Q: What does ML-r2SCAN+rVV10 give for Te and Mg on each other's sites in Mg4Ge2Te3Se3 (P21) (charge: 0)?
A: The formation energy of a close antisite pair is 3.42 eV.